Neural-network predictions for possibly hypothetical materials (not simulated directly).

At the ML-r2SCAN level, Pd<sub>5</sub>Si<sub>4</sub> (space group P2<sub>1</sub>/m, No. 11) shows a Young's modulus of 161 GPa. According to ML-r2SCAN, Rh<sub>2</sub>TaZr<sub>3</sub> (space group P4/mmm, No. 123) has a Young's modulus of 119 GPa. According to ML-r2SCAN, Ni<sub>2</sub>Zr<sub>9</sub>P<sub>4</sub> (space group P4/mbm, No. 127) has a Young's modulus of 208 GPa. At the ML-r2SCAN level, KNiGe2 (space group Cmcm) shows a Young's modulus of 58 GPa. According to ML-r2SCAN, Sn<sub>2</sub>Ti<sub>8</sub>Sc<sub>3</sub>Y<sub>6</sub>Sb<sub>5</sub> (space group P-42m, No. 111) has a Young's modulus of 125 GPa. At the ML-r2SCAN level, PtCa<sub>2</sub>Se<sub>2</sub>P<sub>3</sub> (space group P6<sub>3</sub>/mmc, No. 194) shows a Young's modulus of 68 GPa. At the ML-r2SCAN+rVV10 level, Mg<sub>3</sub>NaH<sub>8</sub> (space group Pmn2<sub>1</sub>, No. 31) shows a Young's modulus of 63 GPa. At the ML-r2SCAN level, NbZn<sub>2</sub>Sc<sub>3</sub>N<sub>6</sub> (space group P1, No. 1) shows a Young's modulus of 211 GPa. According to ML-r2SCAN+rVV10, Ga<sub>11</sub>LaBa<sub>2</sub>O<sub>20</sub> (space group Cm, No. 8) has a Young's modulus of 132 GPa. At the ML-r2SCAN level, Ti<sub>4</sub>PdN<sub>3</sub> (space group P6<sub>3</sub>/mmc, No. 194) shows a Young's modulus of 282 GPa. At the ML-r2SCAN level, SnAu<sub>2</sub>P<sub>2</sub> (space group C2/m, No. 12) shows a Young's modulus of 68 GPa. At the ML-r2SCAN+U level, OsCo<sub>15</sub>Sr<sub>16</sub>O<sub>48</sub> (space group Cm, No. 8) shows a Young's modulus of 141 GPa. At the ML-r2SCAN level, V<sub>2</sub>RhAg<sub>2</sub>S<sub>6</sub> (space group P-1, No. 2) shows a Young's modulus of 43 GPa. At the ML-r2SCAN level, Pb<sub>2</sub>MgB<sub>2</sub>O<sub>6</sub> (space group C2/m, No. 12) shows a Young's modulus of 89 GPa. According to ML-r2SCAN, MgPdO<sub>3</sub> (space group R3c, No. 161) has a Young's modulus of 254 GPa. According to ML-r2SCAN, Mo<sub>8</sub>Ta<sub>3</sub> (space group C2/m, No. 12) has a Young's modulus of 299 GPa.